# Neural-network predictions for known or invented materials

Ru2PtGa3 in #65 / ML-DFT-r2SCAN / shear modulus 97 GPa
fcc Au(110)/Sc2S3(100) [Pbcn] stack, fit 2 / ML-r2SCAN+rVV10 (remark: this method failed a lab check) / work of separation 0.98 J/m²